Predictions of a model fitted to DFT (not first-principles results).

We ran ML-r²SCAN+rVV10 on a (10-1)-oriented surface of Cs4Te3S3 [P21] and found that its IP is 3.83 eV.

We ran ML-r²SCAN on a (101)-oriented surface of Tl24ZrGe5O48 [P2/m] and found that its IP is 6.75 eV.

We ran ML-r²SCAN+rVV10 on the (010) surface of K5LiIn2NHS5 [Cc] and found that its IP is 3.78 eV.

When a (110)-oriented surface of Lu2SiO5 [Pnnm] is calculated with ML-r²SCAN, the IP is 6.44 eV.

We ran ML-r²SCAN on a (211)-oriented surface of SrNb2O6 [Pnma] and found that its IP is 6.15 eV.

We ran ML-r²SCAN+rVV10 on a (010)-oriented surface of IrPSe [Pca21] and found that its IP is 5.55 eV.

When a (210)-oriented surface of AgSbS2 [Pnma] is calculated with ML-r²SCAN+rVV10, the IP is 5.47 eV.

When a (010)-oriented surface of Sr2NiV11O22 [Pm] is calculated with ML-r²SCAN+U+rVV10, the IP is 4.77 eV.